A fitted model's guesses for real and hypothetical materials (not calculations)

According to ML-r2SCAN on a learned potential's paths, Zn hopping between interstitial positions in Ba2ZnUO6 [Fm-3m] (ion charge: 2, path: the easiest) has an activation energy for migration of 0.4 eV.
At the ML-r²SCAN level, Cs10Si4TeSeS12 [P-1] shows a bulk modulus B of 13 GPa.
According to an ML model of a dielectric-dependent hybrid+SOC, β-Al0.5In0.25Ga1.25O3/β-Al1.25In0.5Ga0.25O3 on β-Al0.75Ga1.25O3(010) (remark: this method failed a lab check) has a band offset VBM(β-Al0.5In0.25Ga1.25O3) − VBM(β-Al1.25In0.5Ga0.25O3) of 0.2 eV.
According to ML-r2SCAN+rVV10, amorphous Sn23.5Zn10.1In3.7O62.7 (remark: a learned potential made the glass) has a material density of 6.4 g/cm^3.
According to ML-r2SCAN+rVV10, PdSe2 monolayer supported on NbN(100) has an unrelaxed work of separation W_sep of 2.6 J/m^2.
At the ML-r2SCAN with HSE06 band edges level, a MgCu2/CdZnTe2(110) Schottky junction (remark: this method failed a lab check) shows an electron Schottky barrier of 0.4 eV.
According to ML-r²SCAN, the (001) surface of MnRuCo2 [P4/mmm] has a work function φ of 4.2 eV.
At the ML-r²SCAN level, Cu2PdSiSe4 [I-42m] shows a predicted VBM–CBM gap of 0.0 eV.